## amorphous Sn81Ge19 oxide
ML-r2SCAN results
remark: a learned potential made the glass
static relative permittivity: 13.8

## magnesium silicon oxide glass (Si/(Mg+Si) = 0.05)
ML-r2SCAN results
remark: a learned potential made the glass
static relative permittivity: 9.7

## amorphous Y69Ta31 oxide
ML-r2SCAN results
remark: a learned potential made the glass
static relative permittivity: 19.7

## Te0.68Ge0.15Si0.12S0.05 glass
ML-r2SCAN results
remark: a learned potential made the glass
static relative permittivity: 19.4

## Se0.48Sb0.41As0.11 glass
ML-r2SCAN results
remark: a learned potential made the glass
static relative permittivity: 27.4

## Ca0.59Si0.21Zr0.2O1.41 glass
ML-r2SCAN results
remark: a learned potential made the glass
static relative permittivity: 13.2

## Zn0.69Ga0.22Sn0.09O1.2 glass
ML-r2SCAN results
remark: a learned potential made the glass
static relative permittivity: 12.8

## Ti0.42Zr0.4Nb0.18O2.09 glass
ML-r2SCAN results
remark: a learned potential made the glass
static relative permittivity: 26.2

## In0.59Zn0.16Sn0.13W0.12O1.67 glass
ML-r2SCAN results
remark: a learned potential made the glass
static relative permittivity: 16.6

## amorphous Hf39W31Al21Sc9 oxide
ML-r2SCAN results
remark: a learned potential made the glass
static relative permittivity: 13.1

## hafnium aluminum oxynitride glass (Hf0.9Al0.1O1.254N0.464)
ML-r2SCAN results
remark: a learned potential made the glass
static relative permittivity: 21.5

## amorphous Zr60Pd23Mg17 oxide
ML-r2SCAN results
remark: a learned potential made the glass
static relative permittivity: 20.3

## amorphous Si74Ca22Cu4 oxide
ML-r2SCAN results
remark: a learned potential made the glass
static relative permittivity: 6.00

## Se0.79Fe0.21 glass
ML-r2SCAN results
remark: a learned potential made the glass
static relative permittivity: 10.9

## amorphous Si21Se29Ag50
ML-r2SCAN results
remark: a learned potential made the glass
static relative permittivity: 17.3

## amorphous Si21N36H43 at 2.024 g/cm³
ML-r2SCAN results
remark: a learned potential made the glass
static relative permittivity: 4.99

## amorphous Ag69Mg31 oxide
ML-r2SCAN results
remark: a learned potential made the glass
static relative permittivity: 14.9

## Zr0.53Ga0.41Ti0.06O1.79 glass
ML-r2SCAN results
remark: a learned potential made the glass
static relative permittivity: 18.6

## Ge0.47S0.29In0.24 glass
ML-r2SCAN results
remark: a learned potential made the glass
static relative permittivity: 25.6

## S0.73As0.22Ta0.05 glass
ML-r2SCAN results
remark: a learned potential made the glass
static relative permittivity: 7.7

## Si0.71Sb0.21Se0.08 glass
ML-r2SCAN results
remark: a learned potential made the glass
static relative permittivity: 16.9

## Se0.43Ba0.36Si0.13Sn0.08 glass
ML-r2SCAN results
remark: a learned potential made the glass
static relative permittivity: 16.7

## amorphous Ta62Al30Si8 oxide
ML-r2SCAN results
remark: a learned potential made the glass
static relative permittivity: 12.6

## amorphous La88Ir12 oxide
ML-r2SCAN results
remark: a learned potential made the glass
static relative permittivity: 25.3

## amorphous Bi82B9Al9 oxide
ML-r2SCAN results
remark: a learned potential made the glass
static relative permittivity: 23.4

## amorphous Si70P30 oxynitride with 20% N
ML-r2SCAN results
remark: a learned potential made the glass
static relative permittivity: 4.68

## amorphous Ge53As29Zn18 oxide
ML-r2SCAN results
remark: a learned potential made the glass
static relative permittivity: 7.7

## Zr0.73Mg0.27O1.73 glass
ML-r2SCAN results
remark: a learned potential made the glass
static relative permittivity: 21.2

## amorphous Si44Al38Fe18 oxide
ML-r2SCAN results
remark: a learned potential made the glass
static relative permittivity: 6.38

## Zn0.38Ti0.32La0.3O1.47 glass
ML-r2SCAN results
remark: a learned potential made the glass
static relative permittivity: 21.4

## As0.62Te0.28Ge0.1 glass
ML-r2SCAN results
remark: a learned potential made the glass
static relative permittivity: 19.5

## Hf0.35La0.35Zr0.3O1.82 glass
ML-r2SCAN results
remark: a learned potential made the glass
static relative permittivity: 22.8